Machine-learning estimates, not calculations

Crystal	System	Theory	Remark	(-/2+) charge transition level above the VBM [eV]
baddeleyite-type HfO2	Re–vacancy complex (Re(Hf)–V(Hf))	estimated HSE06	shallow levels aren't counted	1.24